formula, space group, functional, remark, result
Pb(111)/single-layer α-In₂Se₃ (tetrahedral In down) contact, -, ML-r2SCAN+rVV10 with HSE06 band edges, this method failed a lab check, φBn 0.12 eV
PbK2(SeO3)2Cl2, P21, ML-r2SCAN+U, -, heat of formation -1.43 eV/atom